Values estimated by a neural network (not simulated directly):

rhombohedral Ba₃TbRhO₆ (R3̄c, rhombohedral) / ML-r2SCAN / static dielectric constant: 14.9